Every entry in this file is a machine-learned estimate of what the listed functional would return, not a calculated or measured result. Some random noise has been added.

For the segregation energy (final minus initial energy as the dopant leaves the semiconductor interior for the best interface site) of one Sc atom in an interstitial position at the interface between ZrIr2 and Si(001) (remark: an idealized interface), estimated r2SCAN yields -2.06 eV.
This section concerns the PtIn2/Si(001) heterointerface hosting Be substituting for Si (remark: an idealized interface), whose segregation energy (energy change on moving the dopant from inside the semiconductor to its most stable interface site) in estimated r2SCAN is -1.8 eV.
For a single B interstitial at the boundary between Si(111) and a film of LaNi3 (relaxed from COD 1539220) (remark: an idealized interface), the estimated r2SCAN segregation energy (dopant energy at the best interface site minus that inside the semiconductor) is about -3.8 eV.
Q: What is the estimated r2SCAN interfacial segregation energy (energy at the preferred interface site, taking the semiconductor interior as zero) for substitutional Zn at an interface site in the CoSi2 (fluorite type)/Si(111) stack (remark: an idealized interface)? A: -1.41 eV.
We report the estimated r2SCAN interface segregation energy (referenced to the dopant inside the semiconductor, negative if the best interface site attracts it) for the ZrCu5 (relaxed from COD 1524372)/Si(111) interface with a single Cl interstitial (remark: an idealized interface) as -1.81 eV.
The value we adopt for the estimated r2SCAN interface segregation energy (referenced to the dopant inside the semiconductor, negative if the best interface site attracts it) of a single Zn interstitial at the boundary between Si(001) and a film of Ta2Co (remark: an idealized interface) is -2.7 eV.
